* Mg₁₆CrW₁₅O₄₈ in R3, No. 146: ML-r2SCANh E_f -2.45 eV/atom
* potassium trivanadate in P4̄, No. 81: ML-DFT-r2SCAN E_f -2.50 eV/atom
* Zr₁₂Sc₂Nb in R3̄m, No. 166: ML-DFT-r2SCAN E_f 0.07 eV/atom
* Pr7Hg3 in P63mc: ML-DFT-PBEsol E_f -0.32 eV/atom